Within ML-hybrid DFT (HSE06), Na3LiCrSbO6 (C2) is found to have an electronic polarizability of 12.6 Å³ per formula unit.

YGa3Si2 (C2/m) was studied in ML-DFT (r2SCAN), where its density ρ equals 5.03 g/cc.

Ga8 O8 Pt1 (No. 18) (at 300 K) was studied in ML-DFT (r2SCAN), where its lattice thermal conductivity at a crystallite size of 100 nm equals 5.3 W m⁻¹ K⁻¹.

S1 Se5 Sn4 Sr2 (No. 12) was studied in ML-r2SCAN+rVV10, where its elastic modulus c13 equals 27 GPa.

Ga3 Mg2 Pd1 (No. 71) was studied in ML-DFT (r2SCAN), where its interband part of Im ε(ω) at a photon energy of 0.75 eV equals 50.1.

Within ML-DFT (r2SCAN), Li2 Mg2 Si2 Sr1 (No. 166) is found to have a density ρ of 2.34 g/cc.

Within ML-DFT (r2SCAN), O5 Ru1 Zn3 (No. 194) is found to have an interband part of Im ε(ω) at a photon energy of 0.75 eV of 2.97.

Ca4TeCl6 (Imm2) was studied in ML-r2SCAN+rVV10, where its m_h* along c equals 3.9 m_e.

Al1 In1 Mg1 S4 (No. 9) was studied in ML-r2SCAN+rVV10 and r2SCAN, where its polaron effective mass m_p* (holes) equals 2.97 m_e.

Within ML-r2SCAN + spin-orbit coupling, Cs2PuAg5As2F22 (P2/m) is found to have a r2SCAN gap with SOC of 0.45 eV.

Within ML-r2SCAN with HSE06's shift, melt-quenched amorphous Si₀.₇₄B₀.₁₅Ti₀.₁₁O₁.₉₂₅ (remark: a learned potential made the glass; this method failed a lab check) is found to have a real part of the refractive index at 633 nm of 1.525.

Within ML-hybrid DFT (HSE06), Cu1 Li3 O12 Sc4 (No. 2) is found to have an estimated direct gap E_g^dir of 2.24 eV.